# A fitted model's guesses

Compound, Space group, Theory, Result
Fe2Co2Ga, R-3m, ML-r²SCAN, minimum plasma frequency 6.35 eV
Li2GeMo3N8, "P63mc, #186", ML-r2SCAN+U, minimum lattice thermal conductivity κ_min 1.68 W/(m K)
SeOF2, P21/c, ML-r2SCAN+SOC, CB spin splitting 0.0 meV
Y2AlCoNi8B8, "P4/mmm, #123", ML-r²SCAN, magnetization M 0.001 μB/atom
Ca2Pr3Ag5Ge4Pt, "C2221, #20", ML-r²SCAN, speed of sound (transverse waves) 2.22 km/s
CaCuGe, "Pnma, #62", ML-r²SCAN, ⟨ε2^inter⟩ (800–2500 nm) 15.7
Pa2SeF4, "R-3m, #166", ML-r2SCAN+U, stiffness coefficient c33 159 GPa
TaNb3Au4, P4/mmm, ML-r²SCAN, ε2^inter(1.5 eV) 22.7